About these data: all values are estimated by a machine-learned model of the named method and are neither calculated nor measured. Some random noise has been added.

Question: For Be occupying one Si site at the junction of V₃Ge (relaxed from COD 1538974) and silicon(100) (remark: an idealized interface), what is the dopant segregation energy in ML-estimated DFT (r2SCAN)? Answer: -1.96 eV.
Using ML-estimated DFT (r2SCAN), we find that the segregation energy for substitutional Zn on the Si site at the interface of silicon(111) with an overlayer of V₃Ge (remark: an idealized interface) is -1.9 eV.
Our ML-estimated DFT (r2SCAN) estimate of the energy of segregation (dopant at the optimal interface site minus dopant in the semiconductor) for C on the Si sublattice at the tantalum hemicarbide (relaxed from COD 8101059)/silicon(100) interface (remark: an idealized interface) is -0.3 eV.
The ML-estimated DFT (r2SCAN) interfacial segregation energy for S at a site normally held by Si at the ScRu (relaxed from COD 1523180)/silicon(111) interface (remark: an idealized interface) is about -2.43 eV.
Within ML-estimated DFT (r2SCAN), the segregation energy per dopant atom for As on the Si sublattice where YGa₆ meets silicon(100) (remark: an idealized interface) comes to -0.86 eV.
In the case of one Nb atom in an interstitial position at the junction of Mo₃Ge and germanium(111) (remark: an idealized interface), the interface segregation energy (referenced to the dopant inside the semiconductor, negative if the best interface site attracts it) from ML-estimated DFT (r2SCAN) is -2.5 eV.
